# Learned estimates of DFT results for materials that may not exist (not first-principles results)

Calculations on MnAuGe (space group C2/m) with ML-r²SCAN, quasi-harmonic to first order yield a mean linear thermal expansion at 300 K by r2SCAN of 19.0 10⁻⁶/K.
Calculations on Y9Mn5Al7Ge6Ir2 (space group P-1, #2) with ML-r²SCAN, quasi-harmonic to first order yield a mean linear thermal expansion at 300 K by r2SCAN of 11.4 10⁻⁶/K.
Calculations on Ba6Sn2SiO12 (space group P-1) with ML-r²SCAN, quasi-harmonic to first order yield a mean linear thermal expansion at 300 K by r2SCAN of 11.3 10⁻⁶/K.
With ML-r²SCAN+U, we obtain for Nd2MnCoO6 (space group P21, #4) a mean linear thermal expansion at 300 K of 8.7 ppm/K.
Calculations on FrMgSb (space group Pnma, #62) with ML-r²SCAN, quasi-harmonic to first order yield a mean linear thermal expansion at 300 K by r2SCAN of 21.8 10⁻⁶/K.
Calculations on Mg4P6N12O (space group P-42m, #111) with ML-r²SCAN, quasi-harmonic to first order yield a mean linear thermal expansion at 300 K by r2SCAN of 2.0 10⁻⁶/K.
Calculations on CoTi3N2 (space group P63/mmc, #194) with ML-r²SCAN, quasi-harmonic to first order yield a mean linear thermal expansion at 300 K by r2SCAN of 7.7 10⁻⁶/K.
Calculations on ordered Sc0.25Ga0.75N (space group R-3m, #166) with ML-r²SCAN, quasi-harmonic to first order yield a mean linear thermal expansion at 300 K by r2SCAN of 8.2 10⁻⁶/K.
Calculations on Ru2Rh5Pt5 (space group C2/m, #12) with ML-r²SCAN, quasi-harmonic to first order yield a mean linear thermal expansion at 300 K by r2SCAN of 8.4 10⁻⁶/K.
With ML-r²SCAN+rVV10, quasi-harmonic to first order, we obtain for stage-1 LiC6 a mean linear thermal expansion at 300 K by r2SCAN of 14.7 10⁻⁶/K.
Calculations on Ba6GaN5 (space group P63/mcm) with ML-DFT (r2SCAN) yield a mean linear thermal expansion at 300 K of 14.5 ppm/K.
With ML-DFT (r2SCAN), we obtain for Sr3MgGeN4 (space group Pnna, #52) a mean linear thermal expansion at 300 K of 10.1 ppm/K.
With ML-DFT (r2SCAN), we obtain for CaBiO3 (space group P21/c, #14) a mean linear thermal expansion at 300 K of 10.6 ppm/K.
Calculations on AuP3 (space group Im-3, #204) with ML-DFT (r2SCAN) yield a mean linear thermal expansion at 300 K of 9.6 ppm/K.
With ML-DFT (r2SCAN), we obtain for Fe3Ge (space group Pm-3n, #223) a mean linear thermal expansion at 300 K of 13.4 ppm/K.
Calculations on Pr2Mo2B3 (space group P21/c, #14) with ML-r²SCAN, quasi-harmonic to first order yield a mean linear thermal expansion at 300 K by r2SCAN of 6.7 10⁻⁶/K.
Calculations on CrTiSn2 (space group R-3m) with ML-r²SCAN, quasi-harmonic to first order yield a mean linear thermal expansion at 300 K by r2SCAN of 14.5 10⁻⁶/K.
Calculations on Cs2USe3 (space group P-3m1, #164) with ML-r²SCAN+rVV10 yield a mean linear thermal expansion at 300 K of 17.8 ppm/K.
With ML-DFT (r2SCAN), we obtain for Sr6CaTi(AlO3)6 (space group R-3) a mean linear thermal expansion at 300 K of 9.4 ppm/K.
Calculations on LaC2BrO6 (space group C2/c) with ML-DFT (r2SCAN) yield a mean linear thermal expansion at 300 K of 10.1 ppm/K.
Calculations on SrGe2O6 (space group P42/mnm, #136) with ML-r²SCAN, quasi-harmonic to first order yield a mean linear thermal expansion at 300 K by r2SCAN of 7.6 10⁻⁶/K.
Calculations on AcScS2O (space group Pnma) with ML-DFT (r2SCAN) yield a mean linear thermal expansion at 300 K of 10.0 ppm/K.
With ML-r²SCAN, quasi-harmonic to first order, we obtain for Y4CTe2 (space group C2/m, #12) a mean linear thermal expansion at 300 K by r2SCAN of 10.9 10⁻⁶/K.
Calculations on MgTiN2 (space group Pna21, #33) with ML-DFT (r2SCAN) yield a mean linear thermal expansion at 300 K of 4.3 ppm/K.
Calculations on YIr2Ge2 (space group I4/mmm, #139) with ML-DFT (r2SCAN) yield a mean linear thermal expansion at 300 K of 8.7 ppm/K.
Calculations on Ti2Co21Si6 (space group Cm, #8) with ML-DFT (r2SCAN) yield a mean linear thermal expansion at 300 K of 10.8 ppm/K.
With ML-DFT (r2SCAN), we obtain for Mn5P3 (space group P2) a mean linear thermal expansion at 300 K of 15.2 ppm/K.
With ML-r²SCAN, quasi-harmonic to first order, we obtain for OsIr2 (space group P-3m1, #164) a mean linear thermal expansion at 300 K by r2SCAN of 6.2 10⁻⁶/K.
With ML-r²SCAN, quasi-harmonic to first order, we obtain for BaLaB12 (space group P4/mmm, #123) a mean linear thermal expansion at 300 K by r2SCAN of 5.0 10⁻⁶/K.
Calculations on Sc2RhZn (space group Amm2, #38) with ML-r²SCAN, quasi-harmonic to first order yield a mean linear thermal expansion at 300 K by r2SCAN of 11.9 10⁻⁶/K.
Calculations on La6Mn2In3Fe12Ge5 (space group P-4m2, #115) with ML-DFT (r2SCAN) yield a mean linear thermal expansion at 300 K of 12.0 ppm/K.
Calculations on MnGd4Se3 (space group I4/mmm) with ML-r²SCAN+rVV10, quasi-harmonic to first order yield a mean linear thermal expansion at 300 K by r2SCAN of 11.9 10⁻⁶/K.